Calculated results with some random noise added

| compound | symmetry | case | theory | remark | result |
|---|---|---|---|---|---|
| quartz (SiO2) | P3221 | Ge on Si's site next to a vacancy of O | approximate HSE06 | - | transition level above valence band (0/-1) 6.75 eV |
| hafnon, HfSiO4 | - | nearest-neighbour configuration of the O vacancy and a single Ti atom replacing Hf | approximate HSE06 | - | +2/+1 level, VBM-referenced 3.39 eV |
| A-type La2O3 | - | Hf on La's site next to Y on La's site | approximate HSE06 | - | thermodynamic charge transition level (+1/0) from the valence band 4.59 eV |
| wurtzite AlN | - | Li at an Al site | approximate HSE06 | - | transition level above valence band (+1/0) 0.6 eV |
| wurtzite GaN | - | As on N's site next to Zn on Ga's site | approximate HSE06 | As_N–Zn_Ga can rearrange into a lower defect | 0/-1 level, VBM-referenced 1.61 eV |
| zinc-blende GaSb | - | nearest-neighbor pair of a H atom at an interstitial site and a V_Ga vacancy | approximate HSE06 | - | transition level above valence band (-1/-2) 0.68 eV |
| rutile GeO2 | - | F_O-V_O complex | approximate HSE06 | at or just beyond a band edge in HSE06 | transition level above valence band (0/-1) 3.47 eV |
| germanium | - | C atom occupying a Ge site paired with a C_Ge substitution | approximate HSE06 | - | -1/-2 thermodynamic level (from VBM) 0.36 eV |
| 4H-SiC | P63mc | interstitial H next to interstitial N | approximate HSE06 | - | +1/0 level relative to the VBM 0.95 eV |
| rhombohedral perovskite LaAlO3 | - | magnesium in place of one aluminum atom | approximate HSE06 | - | energy of the +1/0 transition above the valence band top 0.62 eV |
| polar orthorhombic HfO2 | - | Mg atom occupying a Hf site paired with a missing O atom | approximate HSE06 | - | -2/-4 thermodynamic level (from VBM) 6.17 eV |
| θ-Al2O3 | - | nearest-neighbour pair of Hf substituting for Al and a single O vacancy | approximate HSE06 | - | ε(+1/0) − E_V 4.58 eV |
| zinc-blende AlAs | - | C in place of one As atom paired with a H atom at an interstitial site | approximate HSE06 | - | 0/-2 ionization level above the VBM 1.91 eV |
| crystalline InGaZnO4, with Ga and Zn ordered in rows | - | Li on Zn's site next to interstitial F | approximate HSE06 | Li_Zn–F_i(0) can rearrange into a lower defect; Li_Zn–F_i can rearrange into a lower defect | energy of the +1/0 transition above the valence band top 0.29 eV |
| cubic In2O3 | - | carbon at an oxygen site | approximate HSE06 | the host may rearrange around C_O(+4) | ε(+4/+2) referenced to the valence band edge 2 eV |
| rutile TiO2 | P42/mnm | empty O lattice site directly beside the H_i defect | approximate HSE06 | sensitive to the host's soft mode; the atom fills the vacancy | location of ε(+1/0) above the valence band edge 3.49 eV |
| silicon | - | Bi substituting for Si next to substitutional Pt on the Si sublattice | approximate HSE06 | Bi_Si–Pt_Si(-1) has rearranged away from the named sites; Bi_Si–Pt_Si(-2) has rearranged away from the named sites; at or just beyond a band edge in HSE06 | transition level above valence band (-1/-2) 1.12 eV |
| zinc-blende GaAs | F-43m | substitutional Mg on the Ga site paired with a single Si atom replacing As at nearest-neighbour distance | approximate HSE06 | - | transition level above valence band (0/-1) -0.13 eV |
| zinc-blende CdTe | - | 1NN complex of P on the Te sublattice with P substituting for Te | approximate HSE06 | a lower state of P_Te–P_Te(+1) may be missing | transition level above valence band (+1/-2) 0.57 eV |
| monoclinic ZrO2 | P21/c | germanium at a zirconium site beside gallium in place of one zirconium atom | approximate HSE06 | - | E(-1/-3) − E_VBM 3.81 eV |
| SiGe, ordered as zinc blende (the real alloy is random) | - | Si vacancy next to an extra, interstitial F atom | approximate HSE06 | v_Si–F_i(-1) can rearrange into a lower defect; v_Si–F_i(-2) can rearrange into a lower defect | position of the -1/-2 level above the VBM 0.38 eV |
| molybdenite (MoS2) | P63/mmc | vacancy of Mo next to a vacancy of S | approximate HSE06 | v_Mo–v_S(-3) may not be converged | ε(-2/-3) − E_V 1.67 eV |
| diamond (C) | - | nearest-neighbor pair of P replacing a C atom and an O atom occupying a C site | approximate HSE06 | - | 0/-1 charge-state transition energy above the VBM 2.79 eV |
| zinc-blende InP | F-43m | nearest-neighbor pair of a P vacancy and a Se_P substitution | approximate HSE06 | the host may rearrange around Se_P–v_P(0) | (+2/0) level measured from the valence band maximum 0.64 eV |